These calculated values have been blurred a little, so none is exact

| Compound | Symmetry | System | Theory | Remark | Result |
|---|---|---|---|---|---|
| zinc-blende GaAs | F-43m | Si substituting for As as a nearest neighbour of Ga occupying one As site | approximate HSE06 | - | binding energy of the pair in charge state 0 0.62 eV |
| monoclinic HfO2 | - | vacancy of Hf next to interstitial H | approximate HSE06 | the host may rearrange around v_Hf–H_i(+1); the host may rearrange around v_Hf(0) | binding energy (positive if they attract) (v_Hf(0) + H_i(+1) → v_Hf–H_i(+1)) 0.85 eV |
| Si2N2O | Cmc21 | N_O-O_N complex | approximate HSE06 | - | complex binding energy for total charge +1 0.1 eV |
| wurtzite GaN | - | Mg on Ga's site next to interstitial Ga | approximate HSE06 | Mg_Ga–Ga_i(+2) has rearranged away from the named sites | pair binding energy for a Fermi level at the conduction band's bottom 1.49 eV |
| wurtzite AlN | - | nearest-neighbor pair of an aluminum vacancy and beryllium on the aluminum site | approximate HSE06 | Be_Al–v_Al(+2) can rearrange into a lower defect; the host may rearrange around Be_Al–v_Al(+2); Be_Al–v_Al can rearrange into a lower defect; v_Al can rearrange into a lower defect | binding energy with the Fermi level at the valence band's top 2.21 eV |
| bixbyite Y2O3 | - | Zr on Y's site next to a vacancy of O | approximate HSE06 | - | ε(+2/+1) referenced to the valence band edge 3.62 eV |
| bixbyite In2O3 | - | Ga_In-Ga_In pair | approximate HSE06 | - | binding energy (positive if they attract) (Ga_In(0) + Ga_In(0) → Ga_In–Ga_In(0)) -0.04 eV |
| diamond-cubic Ge | Fd-3m | first-neighbour pair formed by the Al-on-Ge substitution and the P-on-Ge substitution | approximate HSE06 | - | binding energy, neutral complex from neutral partners 1.36 eV |
| alpha-Al2O3 | R-3c | Cl on O's site next to Zr on Al's site | approximate HSE06 | some electrons of Cl_O–Zr_Al(-3) may be the host's own; the host may rearrange around Cl_O(-1) | binding energy when E_F lies at the conduction band's bottom 1.36 eV |
| tetragonal SrTiO3 | - | nearest-neighbour pair of the F-on-O substitution and F substituting for O | approximate HSE06 | sensitive to the host's soft mode; the perfect host can distort, which the reference lacks | complex binding energy with E_F at the host's own trapped hole's level -0.42 eV |
| 3C-SiC | F-43m | O on C's site next to P on Si's site | approximate HSE06 | - | binding energy (positive if they attract) (O_C(+2) + P_Si(+1) → O_C–P_Si(+3)) -1.9 eV |
| TaC | Fm-3m | Al hopping via vacancies, rock-salt, on Ta's site, paired with a vacancy of Ta | approximate r2SCAN | The lowest form has the vacancy as far from the guest as the definition allows, so they may repel, and be kept together only by the definition | hopping barrier for long-range diffusion (in all three dimensions) 4.96 eV |
| rhombohedral LaAlO3 | R-3c | Si occupying one Al site as a nearest neighbour of Hf occupying one Al site | approximate HSE06 | - | energy lowering upon pairing, Hf_Al(+1) + Si_Al(+1) → Hf_Al–Si_Al(+2) -0.19 eV |
| MgO | Fm-3m | C interstitial carrying total charge +4, rock-salt | approximate r2SCAN | - | rate-limiting migration barrier (in all three dimensions) 2.85 eV |
| beta-Ga2O3 | C2/m | Mg atom occupying a Ga site next to N replacing an O atom | approximate HSE06 | Mg_Ga–N_O(+1) is lower with its parts further apart; Mg_Ga–N_O(+1) has rearranged away from the named sites; the host may rearrange around Mg_Ga–N_O(+1) | +3/+1 charge-state transition energy above the VBM 1.94 eV |
| bulk hexagonal BN | - | S atom at an interstitial site in the 0 charge state | approximate r2SCAN | - | activation energy for migration (within the (0 0 1) plane) 0.2 eV |
| hexagonal La2O3 | - | nearest-neighbour pair of N at a site normally held by O and one F atom in place of a host O atom | approximate HSE06 | F_O–N_O(+2) has rearranged away from the named sites; the host may rearrange around F_O–N_O(+2); the host may rearrange around N_O(+1) | binding energy for F_O(+1) + N_O(+1) → F_O–N_O(+2) -0.21 eV |
| monoclinic ZrO2 | P21/c | Si_Zr-V_O pair | approximate HSE06 | some electrons of Si_Zr(-2) may be the host's own | energy released by the reaction Si_Zr(-2) + v_O(0) → Si_Zr–v_O(-2) 0.83 eV |
| Hf0.5Zr0.5O2 in hafnia's polar orthorhombic form, with Hf and Zr in alternate (001) planes | - | Si at a Hf site next to a Ta atom occupying a Hf site | approximate HSE06 | - | +1/-1 charge-state transition energy above the VBM 4.81 eV |
| orthorhombic NiSi | - | H atom at an interstitial site | approximate r2SCAN | - | migration barrier (along [0 1 0]) 0.68 eV |
| BAs | F-43m | Fe in interstitial configuration in charge state 0, zinc-blende, unpaired electrons: 2 | approximate HSE06 | - | energy barrier for diffusion (excluding formation) (in all three dimensions) 2.25 eV |
| Ru | P63/mmc | Pt on Ru moving with a neighbouring V_Ru, hcp | approximate r2SCAN | - | migration enthalpy (within the (0 0 1) plane) 1.88 eV |
| TiO2 | - | interstitially diffusing Co in charge state +3, rutile | approximate r2SCAN | 1 of the search's elastic bands or relaxations gave no result, which could hide a lower path; The test that the top is a first-order saddle didn't settle; At the highest saddle the closed shell isn't the lowest electronic state; If the spin changes on the way, to 2 unpaired electrons, the barrier in r2SCAN could be as low as 1.09 eV; If the spin changes on the way, to 2 unpaired electrons, the barrier in HSE06 could be as low as 0.88 eV; If the spin changes on the way, to 4 unpaired electrons, the barrier in r2SCAN in the smaller cell could be as low as 1.37 eV | long-range migration barrier (along [0 0 1]) 2.42 eV |
| 2H-WSe2 | P63/mmc | W vacancy | approximate HSE06 | - | ε(-1/-2) − E_V 0.62 eV |